# Machine-learning estimates for real and hypothetical materials (not first-principles results)

With ML-r2SCAN, we obtain for ScFe₆Cu₆ in Immm a states at Fermi level of 0.555 per eV per atom.

With ML-rev-vdW-DF2, we obtain for LuScTe₂ in R3̄m a states at Fermi level of 0.67 per eV per atom.